Surrogate-model predictions

Q: What does ML-estimated r2SCAN+rVV10 give for tetragonal AgInSe2 (110) covered by cubic LiZn (110) (remark: this method failed a lab check: work of separation)?
A: The work of separation is 1.54 J/m².

Q: What does ML-estimated r2SCAN+rVV10 give for P-6m2 NbN(10-10) on I4/mmm Bi2O2Se(101) (remark: this method failed a lab check: work of separation)?
A: The work of separation is 0.59 J/m².

Q: What does ML-estimated r2SCAN+rVV10 give for R-3c TeO3(0001) on P3121 GaPO4(0001)?
A: The work of separation is 2.35 J/m².

Task: estimate the ML-estimated r2SCAN+rVV10 result for cubic CaTe (100) covered by hexagonal Cd (0001) (remark: this method failed a lab check: work of separation).
Answer: work of separation 0.49 J/m²

Task: estimate the ML-estimated r2SCAN+rVV10 result for R-3m Ca2PI(10-14) on Pnnm OsAs2(101).
Answer: work of separation 1.11 J/m²

Task: estimate the ML-estimated r2SCAN+rVV10 result for cubic NaCl (100) covered by rhombohedral AgScO2 (01-12).
Answer: work of separation 0.45 J/m²

Task: estimate the ML-estimated r2SCAN+rVV10 result for L21 Co2FeAl (111) covered by hexagonal AuSn (10-10).
Answer: work of separation 2.94 J/m²

Task: estimate the ML-estimated r2SCAN+rVV10 result for Sr(111) on W5Si3(101) (W5Si3 structure) (remark: this method has passed no lab check, and failed one on pairs that react).
Answer: work of separation 2.28 J/m²

Task: estimate the ML-estimated r2SCAN+rVV10 result for Pnma Nb2C(201) on P63/mmc NbSe2(0001).
Answer: work of separation 2.12 J/m²

Q: What does ML-estimated r2SCAN+rVV10 give for trigonal CaMg2As2 (0001) covered by hexagonal CuS (0001) (remark: this method failed a lab check: work of separation)?
A: The work of separation is 1.01 J/m².

Q: What does ML-estimated r2SCAN+rVV10 give for orthorhombic PdGe (101) covered by β-Mo2N (101)?
A: The work of separation is 3.88 J/m².

Q: What does ML-estimated r2SCAN+rVV10 give for pyrochlore Bi2Ru2O7 (100) covered by fcc Au (100)?
A: The work of separation is 1.25 J/m².

Task: estimate the ML-estimated r2SCAN+rVV10 result for Fm-3m Al(100) on Fm-3m YP(100).
Answer: work of separation 1.12 J/m²

Q: What does ML-estimated r2SCAN+rVV10 give for R-3c GaF3(01-12) on Pnma LaAsTe(001)?
A: The work of separation is 0.85 J/m².

Task: estimate the ML-estimated r2SCAN+rVV10 result for cubic NbRuSb (110) covered by monoclinic HfS3 (001).
Answer: work of separation 1.4 J/m²

Task: estimate the ML-estimated r2SCAN+rVV10 result for 2H-AgAlO2 (11-20) covered by trigonal Ti2O (0001) (remark: this method failed a lab check: work of separation).
Answer: work of separation 4.48 J/m²

Task: estimate the ML-estimated r2SCAN+rVV10 result for cubic MgAu (110) covered by rhombohedral LaCuO3 (10-14).
Answer: work of separation 2.67 J/m²

Task: estimate the ML-estimated r2SCAN+rVV10 result for orthorhombic Na2S5 (110) covered by cubic Ag3PO4 (110).
Answer: work of separation 0.76 J/m²

Task: estimate the ML-estimated r2SCAN+rVV10 result for monoclinic Pd5B2 (100) covered by cubic V3Si (111).
Answer: work of separation 4.03 J/m²

Task: estimate the ML-estimated r2SCAN+rVV10 result for Tl (0001) on a polar orthorhombic hafnia-type ZrO2 (100) substrate (remark: this method failed a lab check: a work of adhesion's change between two substrates).
Answer: work of separation 0.5 J/m²

Q: What does ML-estimated r2SCAN+rVV10 give for SiO2 (001) [I-42d] covered by hexagonal Nb3Te4 (10-10) (remark: this method failed a lab check: work of separation)?
A: The work of separation is 1.26 J/m².

Q: What does ML-estimated r2SCAN+rVV10 give for bcc Ta (110) covered by cubic RhSi (100)?
A: The work of separation is 4.23 J/m².

Task: estimate the ML-estimated r2SCAN+rVV10 result for zircon-type CaCrO4 (101) covered by trigonal MgBe2N2 (10-11).
Answer: work of separation 1.23 J/m²

Q: What does ML-estimated r2SCAN+rVV10 give for tetragonal MgH2 (101) covered by bcc W (110) (remark: this method failed a lab check: work of separation)?
A: The work of separation is 2.48 J/m².